These calculated values have been blurred a little, so none is exact

Within approximate HSE, a Si-site vacancy adjacent to a Zr atom occupying a Si lattice site in alpha-quartz SiO2 (remark: Zr_Si–v_Si can rearrange into a lower defect) is found to have a binding energy (positive if they attract) (Zr_Si(0) + v_Si(0) → Zr_Si–v_Si(0)) of 2.43 eV.
Within approximate HSE, an O-site vacancy adjacent to a Nb atom occupying a Zr lattice site in monoclinic ZrO2 is found to have a transition level above valence band (+1/0) of 3.63 eV.
The N self-interstitial adjacent to a Ge atom occupying a Ga lattice site in GaN was studied in approximate HSE, where its binding energy (positive if they attract) (Ge_Ga(+1) + N_i(-1) → Ge_Ga–N_i(0)) equals 0.62 eV.
C on O's site next to Mg on Hf's site in HfO2 (space group Pca21) was studied in approximate HSE (remark: C_O–Mg_Hf(-2) has rearranged away from the named sites; the host may rearrange around C_O–Mg_Hf(-2)), where its transition level above valence band (-1/-2) equals 3.86 eV.